Rough figures, taken from calculations and perturbed at random.

For a film of orthorhombic calcium zirconate (001) on cubic indium phosphide (110), approximate r2SCAN+rVV10 gives the ideal work of separation (W_sep) as about 0.79 J/m^2.
The short answer is that the approximate r2SCAN+rVV10 ideal work of separation (W_sep) for a film of tetragonal dimolybdenum boride (001) on cubic Pd3Sn(100) is about 4.88 J/m^2.
The ideal work of separation (W_sep) for a film of cubic aluminum phosphide (110) on rhombohedral lanthanum aluminate (10-14), according to approximate r2SCAN+rVV10, is about 2.1 J/m^2.
The approximate r2SCAN+rVV10 value of the ideal work of separation (W_sep) for a film of orthorhombic molybdenum digermanide (101) on cubic bismuth germanate (100) (remark: this method failed a lab check: work of separation) is about 1.62 J/m^2.
This section concerns a film of cubic lanthanum tristannide (111) on rhombohedral Bi2GeTe4(0001) (remark: this method failed a lab check: work of separation), whose ideal work of separation (W_sep) in approximate r2SCAN+rVV10 is about 1.00 J/m^2.
The approximate r2SCAN+rVV10 prediction for the ideal work of separation (W_sep) of a film of tetragonal cadmium silicon arsenide (101) on rhombohedral LiRhO2(10-14) is 1.0 J/m^2.
